Formula, Symmetry, Method, Result
PtGeI₆, P3̄1m, ML-r2SCAN+rVV10, m_h* 1.6 mₑ
C₁₁H₈O₃, C2/c, "ML-r2SCAN+rVV10, without spin-orbit coupling, averaged at 300 K, over all directions", mean hole effective mass m_h* 7 mₑ
Zr₃P₃N₇, P2/c, ML-r²SCAN, m_h* 0.9 mₑ
Sc2ZnTe4, R-3m, ML-r2SCAN+rVV10, m_h* 0.5 mₑ